ML-r2SCAN gives trigonal NaLiSO4 in P31c, trigonal a mean electron effective mass of 0.61 m_e.
ML-r²SCAN+rVV10 gives monoclinic Na2CuAsS4 in Pc, monoclinic a mean electron effective mass of 1.26 m_e.
ML-r²SCAN+U gives Mg2CoWO6 in R3 a mean electron effective mass of 4.7 m_e.
ML-r2SCAN gives cubic Si2TeO7 in Pa-3, cubic a mean electron effective mass of 0.64 m_e.
ML-r²SCAN+rVV10 gives GeAsSe in C2/m a mean electron effective mass of 0.31 m_e.
ML-r²SCAN+rVV10 predicts that orthorhombic C10H10Bi5O6V in Ibca, orthorhombic has a mean electron effective mass of 2.73 m_e.
ML-r2SCAN gives hexagonal RbAgSc2S4 in P-6m2, hexagonal a mean electron effective mass of 0.92 m_e.
ML-r²SCAN+rVV10 predicts that Cs5NbO4Br2 in Amm2 has a mean electron effective mass of 0.55 m_e.
ML-r2SCAN gives Cs2RhF6 in I4/mmm a mean electron effective mass of 22.7 m_e.
ML-r²SCAN+rVV10 gives Li2BeSiO4 in I-42m a mean electron effective mass of 0.53 m_e.
ML-r2SCAN gives orthorhombic Ca(BH4)2 in Fddd, orthorhombic a mean electron effective mass of 0.78 m_e.
ML-r2SCAN predicts that rhombohedral Sr20As4P6H5Br5 in R-3m, rhombohedral has a mean electron effective mass of 1.11 m_e.
ML-r²SCAN+rVV10 gives orthorhombic RaSr7Te2As3Au3 in Cmm2, orthorhombic a mean electron effective mass of 0.44 m_e.
ML-r²SCAN+rVV10 gives triclinic La6RhGe2S14 in P1, triclinic a mean electron effective mass of 6.5 m_e.
ML-r²SCAN+rVV10 gives KLi2SbCl6 in R-3 a mean electron effective mass of 1.60 m_e.
ML-r2SCAN gives orthorhombic Zn5Te4S in Imm2, orthorhombic a mean electron effective mass of 0.145 m_e.
ML-r2SCAN gives melilite-type Sr2ZnSi2O7 a mean electron effective mass of 0.46 m_e.
ML-r2SCAN gives orthorhombic Ba2Si2SnTeSe2 in Pbcn, orthorhombic a mean electron effective mass of 0.55 m_e.
ML-r2SCAN gives Cu2SiTe2S in Cmc21 a mean electron effective mass of 0.50 m_e.
ML-r²SCAN+rVV10 gives rhombohedral K4RaSr7Li4Br24 in R3, rhombohedral a mean electron effective mass of 0.40 m_e.
ML-r²SCAN+rVV10 predicts that GaAlTeS in P3m1 has a mean electron effective mass of 0.43 m_e.
ML-r²SCAN+rVV10 gives monoclinic CuPS2 in Cm, monoclinic a mean electron effective mass of 0.60 m_e.
ML-HSE06 with spin-orbit coupling where it matters, over all directions predicts that tetragonal BaCaMgAsP in I4/m, tetragonal has a mean electron effective mass of 0.44 m_e.
ML-r²SCAN+rVV10 predicts that triclinic C17H14Cu2I2NP in P-1, triclinic has a mean electron effective mass of 5.9 m_e.